Hf8Ti4Zn4As3P (Cmcm) was studied in ML-r2SCAN meta-GGA, where its spectral reflectance R(λ) at 650 nm equals 51.5 %.
Within ML-r2SCAN meta-GGA, Cu3Zr4As8 (P-4m2, tetragonal) is found to have a N(EF) of 0.222 per eV per atom.
Within ML-r2SCAN meta-GGA, AlRhScSi2 (I-4m2, tetragonal) is found to have an unscreened free-electron (Drude) plasma energy of 3.87 eV.
Within ML-r2SCAN meta-GGA, Cu5Pt6Mn (Cmmm, orthorhombic) is found to have an ε″ (interband, 0.5 eV) of 84.